Surrogate-model predictions

* Bi2SiO5(110) (Cmc21) on a LaFeO3(100) (Pnma) substrate: estimated r2SCAN+rVV10 work of separation 1.58 J/m²
* Pd4S(100) (P-421c) on a GaAs(110) (F-43m) substrate: estimated r2SCAN+rVV10 (remark: this method failed a lab check: work of separation) work of separation 2.05 J/m²
* Ni3N(10-11) (P6322) on an Y2BiO2(101) (I4/mmm) substrate: estimated r2SCAN+rVV10 work of separation 2.39 J/m²
* Bi2O2Te(103) (I4/mmm) on a KMgF3(110) (Pm-3m) substrate: estimated r2SCAN+rVV10 work of separation 0.52 J/m²
* YPd3(111) (Pm-3m) on a Hf(10-11) (P63/mmc) substrate: estimated r2SCAN+rVV10 work of separation 3.67 J/m²
* Ta2AlC(0001) (P63/mmc) on a Ni2B(110) (I4/mcm) substrate: estimated r2SCAN+rVV10 work of separation 5.37 J/m²
* CdF2(111)/Na(110) interface: estimated r2SCAN+rVV10 (remark: this method failed a lab check: a work of adhesion's change between two substrates) work of separation 2.17 J/m²
* LiTl(110) (Pm-3m) on a CoGe2(110) (Cmce) substrate: estimated r2SCAN+rVV10 work of separation 1.74 J/m²
* KHgF3(110) (Pm-3m) on a Bi2SiO5(110) (Cmc21) substrate: estimated r2SCAN+rVV10 work of separation 0.58 J/m²
* C(0001) (P63/mmc) on a Bi(01-12) (R-3m) substrate: estimated r2SCAN+rVV10 work of separation 0.26 J/m²
* PaAs2(001) (P4/nmm) on a WSi2(001) (I4/mmm) substrate: estimated r2SCAN+rVV10 work of separation 1.7 J/m²
* CuBS2(101) (I-42d) on a BaCO3(001) (Pnma) substrate: estimated r2SCAN+rVV10 work of separation 0.58 J/m²
* SrNb2O6(011) (P21/c) on a RbO(011) (Immm) substrate: estimated r2SCAN+rVV10 work of separation 0.74 J/m²
* TiIr3(100) (Pm-3m) on a Cu2CdSnS4(001) (I-42m) substrate: estimated r2SCAN+rVV10 (remark: this method failed a lab check: work of separation) work of separation 2.78 J/m²
* YPd3(111) (Pm-3m) on a BaF2(111) (Fm-3m) substrate: estimated r2SCAN+rVV10 (remark: this method failed a lab check: work of separation) work of separation 0.8 J/m²
* Cu(110) (Fm-3m) on a Mo2GaC(0001) (P63/mmc) substrate: estimated r2SCAN+rVV10 work of separation 4.16 J/m²
* Ir(111) on Hf-ended SrHfO3(101) (orthorhombic perovskite structure): estimated r2SCAN+rVV10 (remark: this method failed a lab check: a work of adhesion's change between two substrates) work of separation 1.57 J/m²
* ThGe(100) (Fm-3m) on a V2GaC(10-10) (P63/mmc) substrate: estimated r2SCAN+rVV10 work of separation 1.77 J/m²
* NbRh3(110) (Pm-3m) on a SrPd2(111) (Fd-3m) substrate: estimated r2SCAN+rVV10 work of separation 2.62 J/m²
* I4/mcm Ta5Ge3(110) on Pm-3m ScAl3(111): estimated r2SCAN+rVV10 work of separation 3.37 J/m²
* YB4(100) (P4/mbm) on a V3B2(100) (P4/mbm) substrate: estimated r2SCAN+rVV10 work of separation 3.55 J/m²
* MgO(100) (Fm-3m) on an AuI(001) (P42/ncm) substrate: estimated r2SCAN+rVV10 work of separation 0.27 J/m²
* TiSi(001) (Pnma) on a RuAl(111) (Pm-3m) substrate: estimated r2SCAN+rVV10 work of separation 5.12 J/m²
* SnO(001) (P4/nmm) on a Ca4Sb2O(001) (I4/mmm) substrate: estimated r2SCAN+rVV10 work of separation 0.36 J/m²